{"compound": "C14H14Cl4O", "space_group": "P-1, triclinic", "method": "ML-r²SCAN+rVV10", "electron effective mass [m_e]": 6}
{"compound": "Sr2MgH6", "space_group": "P-3m1, trigonal", "method": "ML-r²SCAN+rVV10", "electron effective mass [m_e]": 0.5}
{"compound": "Ba2PH", "space_group": "P3m1, trigonal", "method": "ML-r²SCAN+rVV10", "electron effective mass [m_e]": 0.7}
{"compound": "CaNiP2O7", "space_group": "P21/c", "method": "ML-r²SCAN+U", "electron effective mass [m_e]": 35}
{"compound": "ordered Cs0.5Rb0.5NaHfF6", "space_group": "P-1, triclinic", "method": "ML-DFT-r2SCAN", "electron effective mass [m_e]": 0.6}
{"compound": "AgPdPtO4", "space_group": "Imma, orthorhombic", "method": "ML-DFT-r2SCAN", "electron effective mass [m_e]": 0.9}
{"compound": "NiAg2F9", "space_group": "C2, monoclinic", "method": "ML-DFT-r2SCAN", "electron effective mass [m_e]": 1.9}
{"compound": "RbAlO2", "space_group": "Pbca", "method": "ML-DFT-r2SCAN", "electron effective mass [m_e]": 0.4}
{"compound": "Sr3Zr2NpN6", "space_group": "C2/m", "method": "ML-DFT-r2SCAN", "electron effective mass [m_e]": 0.4}
{"compound": "BeC3NH4Cl2", "space_group": "P2_1/c, monoclinic", "method": "ML-r²SCAN+rVV10", "electron effective mass [m_e]": 6}
{"compound": "LuScIrO6", "space_group": "P-31c, trigonal", "method": "ML-DFT-r2SCAN", "electron effective mass [m_e]": 2.4}
{"compound": "ZnCrP2O7", "space_group": "P-1, triclinic", "method": "ML-r²SCAN+U", "electron effective mass [m_e]": 2.2}
{"compound": "Ra2CrSbO6", "space_group": "C2/m, monoclinic", "method": "ML-r²SCAN+rVV10", "electron effective mass [m_e]": 0.7}
{"compound": "KLi6TaO6", "space_group": "R-3m, rhombohedral", "method": "ML-DFT-r2SCAN", "electron effective mass [m_e]": 3}
{"compound": "ordered K0.25Rb0.75AsAu2", "space_group": "P2_1, monoclinic", "method": "ML-DFT-r2SCAN", "electron effective mass [m_e]": 0.4}
{"compound": "Na6CrGaF12", "space_group": "C2/m", "method": "ML-r²SCAN+U", "electron effective mass [m_e]": 11}